Surrogate-model predictions

- CoGa(110) [Pm$\bar{3}$m]/Rb$_2$Se(110) [Fm$\bar{3}$m] stack: estimated r2SCAN+rVV10 (remark: this method failed a lab check: work of separation) work per unit area to separate the interface into two free surfaces 0.63 J/m^2